compound & method & remark & electron barrier [eV] \\
\hline
Eu on diamond(110) & ML-r²SCAN with HSE06 band edges & this method failed a lab check & 3.9 \\
α-FeSi2 on 6H-SiC(000-1) & ML-r²SCAN with HSE06 band edges & this method failed a lab check & 0.9 \\